| compound | space group | system | theory | E_vac − E_F [eV] |
|---|---|---|---|---|
| Ag3As2Se4(3 1 -1) slab | C2/c | - | ML-r2SCAN meta-GGA | 5.21 |
| RhPdPtCu(01-11) slab | P-3m1 | - | ML-r2SCAN meta-GGA | 5.11 |
| Dy2RuIr | P4/mmm | (111) surface | ML-r2SCAN meta-GGA | 3.60 |
| Ga2PtCu3 | R-3m | (01-12) surface | ML-r2SCAN meta-GGA | 4.52 |
| Ag3PdRu3(1 1 0) slab | P21212 | - | ML-r2SCAN meta-GGA | 4.48 |
| Al3Pb(1 0 0) slab | I4/mmm | - | ML-r2SCAN meta-GGA | 4.07 |
| ScAu6Zn6(1 0 3) slab | Immm | - | ML-r2SCAN meta-GGA | 4.39 |
| dichromium carbide (Cr2C) | P-3m1 | (0001) slab | ML-DFT (PBEsol) | 4.91 |
| YHfRh(0 0 1) slab | P4/nmm | - | ML-r²SCAN+rVV10 | 2.88 |
| Sr6Ga3Fe2RuN3(1 1 0) slab | P4/mmm | - | ML-r2SCAN meta-GGA | 2.56 |
| Mg5C2(1 0 1) slab | C2/c | - | ML-r2SCAN meta-GGA | 3.39 |
| Gd6Co2Ga(1 1 0) slab | Immm | - | ML-DFT-LDA | 3.48 |